A fitted model's guesses for real and hypothetical materials (not first-principles results):

ML-HSE06+SOC run on Cd₀.₆₈₇₅Zn₀.₃₁₂₅Te/CdTe₀.₄₃₇₅Se₀.₅₆₂₅ interface grown on Cd₀.₁₂₅Mg₀.₈₇₅Te(001) (remark: this method failed a lab check) finished: valence band offset of the first layer with respect to the second layer = 0.25 eV
ML-HSE06+SOC run on In₀.₀₆₂₅Al₀.₉₃₇₅As₀.₄₃₇₅P₀.₅₆₂₅/Cd₀.₁₈₇₅Mg₀.₈₁₂₅S₀.₁₂₅Se₀.₈₇₅ interface grown on In₀.₄₈₂Al₀.₅₁₈As(110) (remark: this method failed a lab check) finished: valence band offset of the first layer with respect to the second layer = 1.27 eV
ML-HSE06+SOC run on In0.5Ga0.5As/AlAs on AlP(001) (remark: this method failed a lab check) finished: valence band offset of the first layer with respect to the second layer = 0.80 eV
ML-HSE06+SOC run on Ga₀.₀₆₂₅In₀.₉₃₇₅As/GaSb₀.₈₇₅As₀.₁₂₅ interface grown on InP(001) (remark: this method failed a lab check) finished: valence band offset of the first layer with respect to the second layer = -0.61 eV
ML-HSE06+SOC run on In₀.₆₂₅Al₀.₂₅Ga₀.₁₂₅As₀.₃₁₂₅P₀.₆₈₇₅/Ga₀.₁₈₇₅Al₀.₈₁₂₅As interface grown on GaAs(001) (remark: this method failed a lab check) finished: valence band offset of the first layer with respect to the second layer = 0.11 eV
ML-HSE06+SOC run on InP/MgSe₀.₃₇₅S₀.₆₂₅ interface grown on GaAs(001) (remark: this method failed a lab check) finished: valence band offset of the first layer with respect to the second layer = 1.73 eV
ML-HSE06+SOC run on AlSb/Al₀.₃₁₂₅Ga₀.₆₈₇₅As₀.₄₃₇₅Sb₀.₅₆₂₅ interface grown on InP(001) (remark: this method failed a lab check) finished: valence band offset of the first layer with respect to the second layer = 0.10 eV
ML-HSE06+SOC run on ZnTe/CdTe₀.₉₃₇₅S₀.₀₆₂₅ interface grown on CdTe(001) (remark: this method failed a lab check) finished: valence band offset of the first layer with respect to the second layer = 0.22 eV
ML-HSE06+SOC run on Ga₀.₈₁₂₅In₀.₁₈₇₅As/GaAs interface grown on AlP(001) (remark: this method failed a lab check) finished: valence band offset of the first layer with respect to the second layer = 0.09 eV
ML-HSE06+SOC run on Ga₀.₈₁₂₅Al₀.₁₈₇₅As/Mg₀.₅₆₂₅Zn₀.₄₃₇₅S interface grown on Al₀.₄₃₇₅Ga₀.₅₆₂₅As(001) (remark: this method failed a lab check) finished: valence band offset of the first layer with respect to the second layer = 1.98 eV
ML-HSE06+SOC run on Ga₀.₁₈₇₅Al₀.₈₁₂₅Sb/Mg₀.₁₈₇₅Cd₀.₈₁₂₅Se interface grown on GaAs(001) (remark: this method failed a lab check) finished: valence band offset of the first layer with respect to the second layer = 1.64 eV
ML-HSE06+SOC run on CdTe₀.₅Se₀.₅/Ga₀.₅In₀.₅Sb interface grown on In₀.₆₂₅Ga₀.₃₇₅Sb(001) (remark: this method failed a lab check) finished: valence band offset of the first layer with respect to the second layer = -0.93 eV
ML-HSE06+SOC run on In₀.₅₆₂₅Ga₀.₄₃₇₅As₀.₃₁₂₅P₀.₆₈₇₅/Ga₀.₈₇₅Al₀.₁₂₅As interface grown on InP(001) (remark: this method failed a lab check) finished: valence band offset of the first layer with respect to the second layer = -0.28 eV
ML-HSE06+SOC run on GaAs0.6875Sb0.3125/InP on InP(001) (remark: this method failed a lab check) finished: valence band offset of the first layer with respect to the second layer = 0.77 eV
ML-HSE06+SOC run on Si0.21875Ge0.78125/Zn0.375Cd0.625S on InP(001) (remark: this method failed a lab check) finished: valence band offset of the first layer with respect to the second layer = 1.79 eV
ML-HSE06+SOC run on InP0.8125Sb0.1875/In0.0625Al0.25Ga0.6875As0.4375Sb0.5625 on InP(001) (remark: this method failed a lab check) finished: valence band offset of the first layer with respect to the second layer = -0.32 eV
ML-HSE06+SOC run on Ga₀.₅₆₂₅In₀.₄₃₇₅As/InAs interface grown on GaAs(001) (remark: this method failed a lab check) finished: valence band offset of the first layer with respect to the second layer = -0.18 eV
ML-HSE06+SOC run on GaSb₀.₁₂₅As₀.₈₇₅/Ga₀.₆₂₅Al₀.₃₇₅As interface grown on GaAs(110) (remark: this method failed a lab check) finished: valence band offset of the first layer with respect to the second layer = 0.44 eV
ML-HSE06+SOC run on In0.5Ga0.5As/Zn0.75Mg0.25Se on Zn0.625Cd0.375Se(001) (remark: this method failed a lab check) finished: valence band offset of the first layer with respect to the second layer = 1.10 eV
ML-HSE06+SOC run on Ga₀.₁₈₇₅In₀.₈₁₂₅As/Al₀.₆₈₇₅Ga₀.₃₁₂₅As₀.₁₈₇₅Sb₀.₈₁₂₅ interface grown on InP(001) (remark: this method failed a lab check) finished: valence band offset of the first layer with respect to the second layer = -0.35 eV
ML-HSE06+SOC run on Ge₀.₉₀₆₂₅Si₀.₀₉₃₇₅/GaAs interface grown on Ge(110) (remark: this method failed a lab check) finished: valence band offset of the first layer with respect to the second layer = 0.54 eV
ML-HSE06+SOC run on CdS0.875Se0.125/MgTe0.25Se0.75 on InP(110) (remark: this method failed a lab check) finished: valence band offset of the first layer with respect to the second layer = -0.28 eV
ML-HSE06+SOC run on In0.125Al0.625Ga0.25As/GaAs0.9375Sb0.0625 on In0.34Al0.66As(001) (remark: this method failed a lab check) finished: valence band offset of the first layer with respect to the second layer = -0.46 eV
ML-HSE06+SOC run on Sn₀.₁₂₅Si₀.₈₇₅/In₀.₁₂₅Al₀.₇₅Ga₀.₁₂₅As₀.₈₇₅P₀.₁₂₅ interface grown on Hg₀.₅₆₂₅Mg₀.₄₃₇₅S(001) (remark: this method failed a lab check) finished: valence band offset of the first layer with respect to the second layer = 0.52 eV
ML-HSE06+SOC run on Ga₀.₇₅In₀.₂₅As/AlP interface grown on GaAs(110) (remark: this method failed a lab check) finished: valence band offset of the first layer with respect to the second layer = 1.07 eV
ML-HSE06+SOC run on In₀.₃₁₂₅Ga₀.₆₈₇₅As₀.₃₇₅Sb₀.₆₂₅/AlSb interface grown on InP(001) (remark: this method failed a lab check) finished: valence band offset of the first layer with respect to the second layer = 0.24 eV
ML-HSE06+SOC run on Hg0.5625Cd0.4375Se/GaAs0.25Sb0.75 on InP(001) (remark: this method failed a lab check) finished: valence band offset of the first layer with respect to the second layer = -0.83 eV
ML-HSE06+SOC run on Ge/In₀.₄₃₇₅Al₀.₃₇₅Ga₀.₁₈₇₅As₀.₇₅Sb₀.₂₅ interface grown on GaAs(001) (remark: this method failed a lab check) finished: valence band offset of the first layer with respect to the second layer = 0.24 eV
ML-HSE06+SOC run on Cd₀.₇₅Zn₀.₂₅Te/MgTe interface grown on GaSb(110) (remark: this method failed a lab check) finished: valence band offset of the first layer with respect to the second layer = 0.78 eV
ML-HSE06+SOC run on InAs0.75P0.25/In0.4375Ga0.5625As0.75Sb0.25 on In0.375Al0.625As(001) (remark: this method failed a lab check) finished: valence band offset of the first layer with respect to the second layer = -0.30 eV
ML-HSE06+SOC run on Sn₀.₀₃₁₂₅Si₀.₉₆₈₇₅/Ge₀.₀₆₂₅Si₀.₉₃₇₅ interface grown on Ge(001) (remark: this method failed a lab check) finished: valence band offset of the first layer with respect to the second layer = 0.00 eV
ML-HSE06+SOC run on In0.125Ga0.875As0.6875P0.3125/Zn0.6875Cd0.3125S0.8125Se0.1875 on Ge(001) (remark: this method failed a lab check) finished: valence band offset of the first layer with respect to the second layer = 1.16 eV